# Machine-learning estimates for known or invented materials (not calculations)

Rb2SrBe2Te4 (space group #12)
functional: ML-r2SCAN+rVV10
heat of formation: -1.1 eV atom⁻¹

BL AlO(OH)2
functional: ML-r2SCAN+rVV10
remark: this method failed a lab check
W_sep: 0.85 J/m^2

HfZnCd2Ag2Se6 (space group #10), neutral vacancy on the selenium sublattice, Se-rich growth conditions
functional: ML-r2SCAN+rVV10
energy of formation: 2.0 eV

La2Co3Ge (space group #166)
functional: ML-r2SCAN
heat of formation: -0.1 eV atom⁻¹

Ag2C6H3O4SI·H2O (space group #14)
functional: ML-r2SCAN+rVV10
heat of formation: -0.4 eV atom⁻¹

NaGaSi7 (space group #12), (11-1)-oriented surface
functional: ML-r2SCAN
work function: 4.1 eV

Ge0.9375Sn0.0625/Si0.875Ge0.125 on Si0.5Ge0.5(001)
functional: ML-HSE06 + spin-orbit coupling
remark: this method failed a lab check
conduction band step from Ge0.9375Sn0.0625 to Si0.875Ge0.125: -0.5 eV

Na2SrCeSe4 (space group #36)
functional: ML-r2SCAN
electron band mass: 39 m₀

rhombohedral perovskite CoLaO3
functional: ML-r2SCAN+U
direction-averaged coefficient of linear thermal expansion (CLTE) at 300 K: 9 ppm/K

AlAs0.75Sb0.25/Al0.875Ga0.125As0.25Sb0.75 on InP(001)
functional: ML-HSE06 + spin-orbit coupling
remark: this method failed a lab check
conduction band step from AlAs0.75Sb0.25 to Al0.875Ga0.125As0.25Sb0.75: 0.2 eV

cubic BaNbO3(110)/β-Ba2TiO4(001), lattice match 2
functional: ML-r2SCAN+rVV10 with HSE06 band edges
remark: this method failed a lab check
n-type Schottky barrier: 1.7 eV

Ca5La6Zn7In3 (space group Cm)
functional: ML-r2SCAN
B0: 40 GPa